Surrogate-model predictions

silica(100) [I4̄2d]/cubic rubidium hexachloroplatinate (100) junction by ML-estimated r²SCAN+rVV10 → work of interfacial separation 0.33 J/m^2
CsCl-type NdCd(111)/monoclinic molybdenum dioxide (100) junction by ML-estimated r²SCAN+rVV10 → work of interfacial separation 2.86 J/m^2
rock-salt lutetium nitride (100)/wurtzite-derived Mg₂PN₃(100) junction by ML-estimated r²SCAN+rVV10 → work of interfacial separation 0.87 J/m^2
I4/mmm HfH2(112) on P63/mmc K3P(0001) by ML-estimated r²SCAN+rVV10 (remark: this method failed a lab check: work of separation) → work of interfacial separation 0.99 J/m^2
α-Ti₃SiC₂(0001)/scheelite-type CaZnF₄(101) junction by ML-estimated r²SCAN+rVV10 (remark: this method failed a lab check: work of separation) → work of interfacial separation 3.02 J/m^2
I4/mcm CuAl2(110) on Fm-3m CaO(100) by ML-estimated r²SCAN+rVV10 (remark: this method failed a lab check: work of separation) → work of interfacial separation 1.26 J/m^2
Td-WTe₂(001)/zinc-blende aluminum antimonide (110) junction by ML-estimated r²SCAN+rVV10 (remark: this method failed a lab check: work of separation) → work of interfacial separation 0.2 J/m^2
hexagonal PtSb(101̄1)/cubic YPo(100) junction by ML-estimated r²SCAN+rVV10 → work of interfacial separation 1.97 J/m^2
Pm-3m YAg(111) on I41/amd Mo2N(001) by ML-estimated r²SCAN+rVV10 → work of interfacial separation 2.79 J/m^2
tetragonal hafnium oxide (001)/cubic indium phosphide (110) junction by ML-estimated r²SCAN+rVV10 → work of interfacial separation 0.7 J/m^2
P63/mmc Sm(0001) on Pnma LaGaO3(110) by ML-estimated r²SCAN+rVV10 (remark: this method failed a lab check: work of separation) → work of interfacial separation 2.31 J/m^2
WC-type molybdenum phosphide (101̄1)/trigonal calcium magnesium nitride (0001) junction by ML-estimated r²SCAN+rVV10 (remark: this method failed a lab check: work of separation) → work of interfacial separation 1.96 J/m^2
nickel(001)/lanthanum indate (010) interface by ML-estimated r²SCAN+rVV10 (remark: this method failed a lab check: a work of adhesion's change between two substrates) → work of separation (WoS) 2.49 J/m^2
cubic HfW₂(110)/trigonal tantalum hemicarbide (0001) junction by ML-estimated r²SCAN+rVV10 → work of interfacial separation 5.04 J/m^2
hexagonal nickel antimonide (0001)/rock-salt terbium nitride (100) junction by ML-estimated r²SCAN+rVV10 (remark: this method failed a lab check: work of separation) → work of interfacial separation 2.26 J/m^2
F-43m InP(100) on Fm-3m GeTe(100) by ML-estimated r²SCAN+rVV10 → work of interfacial separation 1.14 J/m^2
hexagonal Ta₄AlC₃(0001)/tetragonal NbPd₃(101) junction by ML-estimated r²SCAN+rVV10 → work of interfacial separation 4.46 J/m^2
Pmmn RuB2(100) on P63/mmc Mg(0001) by ML-estimated r²SCAN+rVV10 → work of interfacial separation 2.38 J/m^2
tetragonal V₃B₂(110)/tetragonal yttrium disilicide (001) junction by ML-estimated r²SCAN+rVV10 → work of interfacial separation 3.83 J/m^2
tetragonal titanium trialuminide (001)/A15 Nb₃Au(100) junction by ML-estimated r²SCAN+rVV10 → work of interfacial separation 4.17 J/m^2
trigonal magnesium chloride (0001)/tetragonal gold(I) iodide (001) junction by ML-estimated r²SCAN+rVV10 → work of interfacial separation 0.17 J/m^2
fcc copper(111)/trigonal praseodymium oxysulfide (0001) junction by ML-estimated r²SCAN+rVV10 (remark: this method failed a lab check: work of separation) → work of interfacial separation 1.08 J/m^2
Pm-3n V3Si(111) on I4/mmm TaNi2(110) by ML-estimated r²SCAN+rVV10 → work of interfacial separation 4.29 J/m^2
L12 NbRh₃(100)/cubic indium antimonide (110) junction by ML-estimated r²SCAN+rVV10 (remark: this method failed a lab check: work of separation) → work of interfacial separation 2.74 J/m^2
P4/mmm TiAl(001) on P63/mmc Ru(0001) by ML-estimated r²SCAN+rVV10 → work of interfacial separation 5.72 J/m^2
Ba(110) on YTaO4(010) (M′-fergusonite structure) by ML-estimated r²SCAN+rVV10 (remark: this method failed a lab check: a work of adhesion's change between two substrates) → work of separation (WoS) 0.92 J/m^2
Fd-3m LuRh2(100) on I41md NbP(001) by ML-estimated r²SCAN+rVV10 → work of interfacial separation 4.3 J/m^2
orthorhombic TcP₃(100)/hexagonal potassium antimonide (101̄0) junction by ML-estimated r²SCAN+rVV10 → work of interfacial separation 0.61 J/m^2
anti-Ruddlesden–Popper Ca₄Bi₂O(001)/trigonal germanium dioxide (101̄1) junction by ML-estimated r²SCAN+rVV10 → work of interfacial separation 1.33 J/m^2
tetragonal Cu₂HgSiTe₄(001)/rhombohedral NaRhO₂(101̄4) junction by ML-estimated r²SCAN+rVV10 → work of interfacial separation 0.86 J/m^2
Fm-3m TaC(100) on P4132 Nb3Al2C(100) by ML-estimated r²SCAN+rVV10 → work of interfacial separation 3.23 J/m^2
rhombohedral LaCuO₃(011̄2)/hexagonal PtSb(101̄0) junction by ML-estimated r²SCAN+rVV10 → work of interfacial separation 2 J/m^2